{"formula": "F7 Na3 Pd1", "sg": "No. 2", "xc": "ML-DFT-r2SCAN", "hole mass [m_e]": 11.5}
{"formula": "YAlO3 (001) (orthorhombic perovskite structure) with a CoAl (110) overlayer", "xc": "ML-r²SCAN+rVV10 with HSE06 band edges", "electron barrier [eV]": 3.39}
{"formula": "Pnma YAlO3(001) on I-42d ZnGeP2(110)", "xc": "ML-r²SCAN+rVV10 with HSE06 band edges", "valence offset (film less substrate) [eV]": -3.31}
{"formula": "Cr (chromium)", "sg": "No. 229", "case": "single barium impurity atom", "xc": "ML-DFT-r2SCAN", "heat of solution from its element [eV]": 6.54}
{"formula": "Cd1 Ni7 O8", "sg": "No. 123", "xc": "ML-DFT-r2SCAN", "formation energy [eV/atom]": -1.17}
{"formula": "Cs4 Ni1 P3 Pd1 Sb1", "sg": "No. 44", "case": "H_i", "xc": "ML-r²SCAN with HSE06 band edges", "remark": "further charges may be stable", "transition level above valence band (+1/0) [eV]": 0.70}
{"formula": "ordered Y2Ta0.5Nb0.5Mn2C2N2", "sg": "No. 38", "case": "(010) surface", "xc": "an ML model of the study of adsorption in HSE06 (starting from r²SCAN's structures)", "adsorption energy of H by HSE06 [eV]": -0.88}
{"formula": "Li2 O7 Se2", "sg": "No. 32", "xc": "ML-r²SCAN+rVV10", "remark": "without LO-TO splitting", "highest zone-center phonon [cm-1]": 995}
{"formula": "Ta4InSnC2", "sg": "P-6m2", "case": "(10-12) surface", "xc": "ML-DFT-r2SCAN", "surface energy [J/m2]": 1.84}
{"formula": "ordered Hg0.25Zn0.75Te", "sg": "No. 121", "case": "at T = 300 K", "xc": "ML-r²SCAN+rVV10", "isotopically pure lattice thermal conductivity [W/(m K)]": 2.89}
{"formula": "O1 Sc1 Tl1", "sg": "No. 147", "case": "(0001) surface", "xc": "ML-DFT-r2SCAN", "work function [eV]": 3.77}
{"formula": "KNbxSb1−xO3 (x = 0.75)/KTaxSb1−xO3 (x = 0.5) heterojunction, coherently strained to (001)-oriented Sr0.5Pb0.5Zr0.5Sn0.5O3", "xc": "an ML model of a dielectric-dependent hybrid + spin-orbit coupling", "remark": "this method failed a lab check", "hole barrier from the first layer into the second [eV]": 0.33}